Surrogate-model predictions for possibly hypothetical materials (not first-principles results).

Compound  Space group  Case  Theory  Result
orthorhombic ordered Mn₆Te₁.₈S₁.₂As₂  No. 62  -  ML-r2SCAN+rVV10  estimated VBM–CBM gap 0.55 eV
monoclinic AlSb₁₅Cl₄₈(010) surface  No. 8  -  ML-r2SCAN+rVV10  γ_surf 0.16 J/m^2
tetragonal CdB₂SnAs₄  No. 121  carriers: electrons  ML-HSE06 with spin-orbit coupling where it matters, over all directions  CBM effective mass 0.192 m0
Sb2O3  R-3c  (10-14) surface, from the bulk band edges  ML-DFT (r2SCAN)  VBM depth below vacuum 5.35 eV